{"compound": "orthorhombic CuNa2H3", "space_group": "Cmce", "method": "ML-r2SCAN", "electron mass (along c) [m_e]": 0.60}
{"compound": "cubic NiBe4W", "space_group": "F-43m", "method": "ML-r2SCAN", "plasmonic quality −ε1/ε2 at 633 nm": 0.06}
{"compound": "orthorhombic Mo2Na2O7", "space_group": "C2221", "method": "ML-r²SCAN and HSE06", "strongest infrared line [cm-1]": 716}
{"compound": "monoclinic Ag2Zn2Cl7", "space_group": "C2/m", "method": "ML-r2SCAN", "longitudinal sound speed [km/s]": 3.00}